Surrogate-model predictions

{"formula": "La(001) on Sr-ended SrHfO3(010) (orthorhombic perovskite structure)", "xc": "ML-estimated r2SCAN+rVV10", "remark": "this method failed a lab check: a work of adhesion's change between two substrates", "work of separation W_sep [J/m2]": 1.2}
{"formula": "Ibam Ti6Ge5(010) on Pnma PtGe(001)", "xc": "ML-estimated r2SCAN+rVV10", "work of separation W_sep [J/m2]": 2.8}
{"formula": "NaCl-type ThP(100) on orthorhombic HfSi2(001)", "xc": "ML-estimated r2SCAN+rVV10", "work of separation W_sep [J/m2]": 1.6}
{"formula": "rhombohedral BaGeF6(11-20) on tetragonal SrO2(001)", "xc": "ML-estimated r2SCAN+rVV10", "work of separation W_sep [J/m2]": 0.4}
{"formula": "rhombohedral KHoS2(10-14) on orthorhombic CaB2O4(001)", "xc": "ML-estimated r2SCAN+rVV10", "work of separation W_sep [J/m2]": 0.5}
{"formula": "cubic Laves phase YRh2(110) on orthorhombic LiC(011)", "xc": "ML-estimated r2SCAN+rVV10", "remark": "this method failed a lab check: work of separation", "work of separation W_sep [J/m2]": 2.1}
{"formula": "P6/mmm ScB2(0001) on P6/mmm ThIr5(0001)", "xc": "ML-estimated r2SCAN+rVV10", "work of separation W_sep [J/m2]": 6.7}
{"formula": "orthorhombic GeS(100) on trigonal Ag2BaS2(0001)", "xc": "ML-estimated r2SCAN+rVV10", "work of separation W_sep [J/m2]": 0.7}
{"formula": "Ca(111)/Na2O(111) interface", "xc": "ML-estimated r2SCAN+rVV10", "remark": "this method failed a lab check: a work of adhesion's change between two substrates", "work of separation W_sep [J/m2]": 0.4}
{"formula": "cubic Mo3Si(111) on trigonal ZrTe2(0001)", "xc": "ML-estimated r2SCAN+rVV10", "work of separation W_sep [J/m2]": 1.8}
{"formula": "tetragonal MnIr(101) on 413 MAX phase AlTi4N3(0001)", "xc": "ML-estimated r2SCAN+rVV10", "work of separation W_sep [J/m2]": 4.9}
{"formula": "tetragonal BaZrN2(001) on hexagonal MoTe2(0001)", "xc": "ML-estimated r2SCAN+rVV10", "work of separation W_sep [J/m2]": 0.5}
{"formula": "C49 ZrSi2(010) on hexagonal Tm(10-10)", "xc": "ML-estimated r2SCAN+rVV10", "work of separation W_sep [J/m2]": 3.6}
{"formula": "P63/m Nb3S4(11-20) on Pnma PdGe(101)", "xc": "ML-estimated r2SCAN+rVV10", "work of separation W_sep [J/m2]": 1.4}
{"formula": "Pnma PdSi(101) on Pnma BaH2(001)", "xc": "ML-estimated r2SCAN+rVV10", "remark": "this method failed a lab check: work of separation", "work of separation W_sep [J/m2]": 1.2}
{"formula": "Li(110)/Ni2Si(100) interface", "xc": "ML-estimated r2SCAN+rVV10", "remark": "this method has passed no lab check, and failed one on pairs that react", "work of separation W_sep [J/m2]": 2.4}
{"formula": "tetragonal Ni3P(100) on tetragonal Bi2OS2(001)", "xc": "ML-estimated r2SCAN+rVV10", "remark": "this method failed a lab check: work of separation", "work of separation W_sep [J/m2]": 1.4}
{"formula": "face-centered cubic Pd(110) on MgCu2-type HfMo2(110)", "xc": "ML-estimated r2SCAN+rVV10", "work of separation W_sep [J/m2]": 5.6}
{"formula": "Cu(111)/CaWO4(001) interface", "xc": "ML-estimated r2SCAN+rVV10", "remark": "this method failed a lab check: a work of adhesion's change between two substrates", "work of separation W_sep [J/m2]": 0.5}
{"formula": "I4/mcm Ta2Ni(110) on P63/mmc Pr(0001)", "xc": "ML-estimated r2SCAN+rVV10", "work of separation W_sep [J/m2]": 3.3}
{"formula": "tetragonal Pt2Si(112) on tetragonal MoO2(101)", "xc": "ML-estimated r2SCAN+rVV10", "work of separation W_sep [J/m2]": 1.8}
{"formula": "Na(110)/ZrSiO4(100) interface", "xc": "ML-estimated r2SCAN+rVV10", "remark": "this method failed a lab check: a work of adhesion's change between two substrates", "work of separation W_sep [J/m2]": 0.7}
{"formula": "cubic SrTl(100) on cubic LuMg(100)", "xc": "ML-estimated r2SCAN+rVV10", "work of separation W_sep [J/m2]": 2.3}
{"formula": "Ti(0001)/Mo2N(100) interface", "xc": "ML-estimated r2SCAN+rVV10", "remark": "this method has passed no lab check, and failed one on pairs that react", "work of separation W_sep [J/m2]": 4.6}